Pnma Ca3AsN(110) on I-42d CuAlTe2(110), fit 2 by ML-r2SCAN+rVV10 → shortest distance across 1.88 Å
TiN(100)/CsCl(110) interface by ML-r2SCAN+rVV10 → shortest distance across 2.93 Å
XeF4(10-2)/GaSe(0001) (P6_3/mmc) interface by ML-r2SCAN+rVV10 → shortest distance across 2.97 Å
Fm-3m BaO(100) on P21/c HfO2(10-1) by ML-r2SCAN+rVV10 → shortest distance across 2.01 Å
ZrS2(0001)/Ti2C(100) interface by ML-r2SCAN+rVV10 → shortest distance across 2.29 Å
C2/c Bi2Se3O10(11-1) on P3221 SiO2(10-10) by ML-r2SCAN+rVV10 → shortest distance across 1.65 Å
Sr2Nb5O9(001)/AgAlS2(101) interface by ML-r2SCAN+rVV10 → shortest distance across 1.97 Å
MoN(10-10)/Zr(0001) interface, lattice match 2 by ML-r2SCAN+rVV10 → shortest distance across 2.14 Å
CuPN2(101)/NiBr2(0001) interface by ML-r2SCAN+rVV10 → shortest distance across 2.61 Å
In2Ge2O7(110)/CaPtO3(110) interface by ML-r2SCAN+rVV10 → shortest distance across 1.98 Å
SrO(100)/TbTe(100) interface by ML-r2SCAN+rVV10 → shortest distance across 2.24 Å
InSe(0001) (P6_3/mmc)/MgF2(110) interface by ML-r2SCAN+rVV10 → shortest distance across 2.99 Å
PrOCl(001)/CuAlS2(101) interface by ML-r2SCAN+rVV10 → shortest distance across 2.31 Å
Fm-3m BaF2(111) on Pnma CsPbBr3(010) by ML-r2SCAN+rVV10 → shortest distance across 2.43 Å
monoclinic MoO2(010)/NbP(101) interface, lattice match 2 by ML-r2SCAN+rVV10 → shortest distance across 1.90 Å
Pt(100)/CoCr2O4(100) interface by ML-r2SCAN+rVV10 → shortest distance across 2.04 Å
MgF2(101)/YAg(110) interface by ML-r2SCAN+rVV10 → shortest distance across 2.24 Å
NbAs(101)/ScNbO4(010) interface by ML-r2SCAN+rVV10 → shortest distance across 2.06 Å
TaB2(10-11)/cubic GeTe(110) interface by ML-r2SCAN+rVV10 → shortest distance across 2.19 Å
C2/m Sr2Ru3O10(110) on C2/m HfO(20-1) by ML-r2SCAN+rVV10 → shortest distance across 1.87 Å
ZnSnF6(01-12)/ScAl3(111) interface by ML-r2SCAN+rVV10 → shortest distance across 1.80 Å
P21/m TaSe3(10-1) on Fd-3m Ge(111) by ML-r2SCAN+rVV10 → shortest distance across 2.45 Å
ZrPtGe(100)/hexagonal MoTe2(0001) interface by ML-r2SCAN+rVV10 → shortest distance across 2.81 Å
VB(010)/ZrIr3(100) interface by ML-r2SCAN+rVV10 → shortest distance across 2.30 Å